# Output of a DFT surrogate for materials that may not exist (not calculations)

When R3m MoS2(0001) on Pm-3m TiRe(111) is calculated with ML-r2SCAN+rVV10 (remark: this method failed a lab check), the work of separation is 2.01 J/m².
When orthorhombic intermetallic Hf2V5Ni3 in Cmcm, No. 63 is calculated with ML-r²SCAN, the predicted band gap is 0.00 eV.
When the (10-11) surface of rhombohedral tantalum tungsten silicide (Ta3W3Si2) in R32, No. 155 is calculated with ML-r²SCAN, the adsorption energy of O by r2SCAN is -2.40 eV.
We ran ML-HSE06 on the (011) surface of AlHo7O12 in C2/c (from the bulk band edges) (remark: 4f levels left out) and found that its ionization potential is 6.95 eV.
We ran ML-r²SCAN on the (001) surface of tetragonal potassium gallium silicide (KGaSi) in P4/nmm, No. 129 and found that its work function is 1.58 eV.
When carbon incorporated on the phosphorus sublattice in rhombohedral CdInPS in R3m, No. 160 is calculated with ML-r2SCAN+rVV10 with HSE06 band edges (remark: further charges may be stable), the transition level above valence band (0/-1) is 0.07 eV.
When melt-quenched amorphous Ge32Sb27Y41 is calculated with ML-r²SCAN (remark: a learned potential made the glass), the static dielectric constant is 21.4.
We ran ML-r²SCAN on melt-quenched amorphous Al0.66P0.14B0.1Si0.1O1.69 (remark: a learned potential made the glass) and found that its static dielectric constant is 6.38.
We ran ML-r2SCAN+rVV10 on amorphous In91Sn9 oxide (remark: a learned potential made the glass) and found that its Young's modulus is 111 GPa.
When rhombohedral HfO(NO3)2 in R-3, No. 148 is calculated with ML-r²SCAN, the electronic permittivity is 2.68.
We ran ML-r2SCAN, quasi-harmonic to first order on tetragonal calcium magnesium silicide (CaMgSi) in P4/nmm, No. 129 and found that its mean linear thermal expansion at 300 K by r2SCAN is 15.0 10⁻⁶/K.
When the (11-1) surface of C20H14S2 in P-1 is calculated with an ML model of the study of adsorption in HSE06 (starting from r2SCAN+rVV10's structures), the adsorption energy of O by HSE06 is 1.92 eV.